Machine-learning estimates, not calculations

Crystal & Functional & Remark & Ideal work of separation [J/m^2] \\
\hline
TiN(001)/NaF(001) & ML-r2SCAN+rVV10 & this method failed a lab check: a work of adhesion's change between two substrates & 0.4 \\
Os(0001)/VC(001) & ML-r2SCAN+rVV10 & this method has passed no lab check, and failed one on pairs that react & 4.04 \\
Nb6C5(11-1) (C2/m) deposited on Ta3AlC2(0001) (P6_3/mmc) & ML-r2SCAN+rVV10 & - & 4.15 \\
Ti6O(10-10) (P-31c) deposited on CoSi(100) (P2_13) & ML-r2SCAN+rVV10 & - & 4.02 \\
PdGa(100) (P2_13) deposited on Co(100) (Fm-3m) & ML-r2SCAN+rVV10 & - & 3.51 \\
P63/mcm Ta5N6(0001) on P-3m1 Ba5Nb4O15(0001) & ML-r2SCAN+rVV10 & this method failed a lab check: work of separation & 2.36 \\
Ag3PS4(100) (Pmn2_1) deposited on SrY2O4(001) (Pnma) & ML-r2SCAN+rVV10 & - & 0.79 \\
Pm-3m TbZn(110) on C2/c LuNbO4(010) & ML-r2SCAN+rVV10 & this method failed a lab check: work of separation & 1.39 \\
CoGe(001) (C2/m) deposited on FeSe2(101) (Pnnm) & ML-r2SCAN+rVV10 & this method failed a lab check: work of separation & 2 \\
La(0001) (P6_3/mmc) deposited on TaO2(100) (P4_2/mnm) & ML-r2SCAN+rVV10 & - & 1.9 \\
Pm-3m TiTc(100) on Pm-3m SrTiO3(100) & ML-r2SCAN+rVV10 & this method failed a lab check: work of separation & 2.32 \\
Pm-3n Nb3Pt(100) on Pnma Ru4Si3(001) & ML-r2SCAN+rVV10 & - & 4.62 \\
TiAl(101)/O-terminated PtCoO2(0001) & ML-r2SCAN+rVV10 & this method has passed no lab check, and failed one on pairs that react & 4.74 \\
I41/amd Sn(100) on Pnnm PtGe2(010) & ML-r2SCAN+rVV10 & - & 1.44 \\
YGe(010) (Cmcm) deposited on Cr(100) (Im-3m) & ML-r2SCAN+rVV10 & - & 2.27 \\
Y3Al5O12(110) (Ia-3d) deposited on Ba2BiSbO6(11-20) (R-3) & ML-r2SCAN+rVV10 & - & 1.72 \\
Na2S5(011) (Pnma) deposited on Ar(110) (Fm-3m) & ML-r2SCAN+rVV10 & - & 0.12 \\
Sc3InN(110) (Pm-3m) deposited on Ag2SiS3(001) (P2_1/c) & ML-r2SCAN+rVV10 & this method failed a lab check: work of separation & 2.05 \\
P42/mnm CoGa3(001) on Pm-3m TbZn(111) & ML-r2SCAN+rVV10 & - & 2.95 \\
MoSi2(001) (I4/mmm) deposited on HfZrO4(001) (P2_1) [ferroelectric hafnia (100)] & ML-r2SCAN+rVV10 & this method failed a lab check: work of separation & 1.7 \\
Nb3Ge(100) (Pm-3n) deposited on RbAlF4(001) (P4/mbm) & ML-r2SCAN+rVV10 & this method failed a lab check: work of separation & 0.29 \\
Mo3B2(110) (P4/mbm) deposited on YF3(010) (Pnma) & ML-r2SCAN+rVV10 & this method failed a lab check: work of separation & 1.01 \\
Cmce Ga(001) on Cmc21 MoP2(111) & ML-r2SCAN+rVV10 & - & 1.64 \\
Li(110)/Ni2Si(100) & ML-r2SCAN+rVV10 & this method has passed no lab check, and failed one on pairs that react & 2.41 \\
I4/mmm Y2BiO2(103) on Pm-3m MgAu(100) & ML-r2SCAN+rVV10 & - & 1.42 \\
ScNi2(110) (Fd-3m) deposited on PbTiO3(100) (P4mm) & ML-r2SCAN+rVV10 & this method failed a lab check: work of separation & 2.93 \\
Pnma Ru4Si3(010) on P312 SrGeTeO6(11-20) & ML-r2SCAN+rVV10 & this method failed a lab check: work of separation & 2.21 \\
Fddd TiSi2(111) on P4/mmm PdHg(110) & ML-r2SCAN+rVV10 & - & 2.03 \\
P63/mmc Co(10-10) on Fm-3m Rh(110) & ML-r2SCAN+rVV10 & - & 3.94 \\
YAg(110) (Pm-3m) deposited on BaI2(100) (Pnma) & ML-r2SCAN+rVV10 & this method failed a lab check: work of separation & 0.69 \\
P63/mmc Co(10-10) on Pca21 HfO2(100) & ML-r2SCAN+rVV10 & this method failed a lab check: work of separation & 1.6 \\
YCo5(0001) (P6/mmm) deposited on Li2CeP2(0001) (P-3m1) & ML-r2SCAN+rVV10 & this method failed a lab check: work of separation & 2.17 \\